Machine-learning estimates for known or invented materials

We ran ML-GW (G0W0 from HSE06) on C₄H₆N₄O₇ in P1̄ and found that its predicted bandgap is 6.23 eV.